ML estimates for possibly hypothetical materials (not first-principles results)

At the ML-DFT (r2SCAN) level, orthorhombic Y-Ni-Pt-Rh compound Y10Ni5Pt4Rh6 in Immm shows an interband imaginary permittivity ε″ at 5 eV of 7.6. At the ML-DFT (r2SCAN) level, tetragonal MgMn4B4 (magnesium manganese boride) in P4_2/n shows an interband imaginary permittivity ε″ at 5 eV of 10.